According to ML-r2SCAN, AgAl3(BO3)4 (space group R32) has a predicted bandgap energy of 0.4 eV.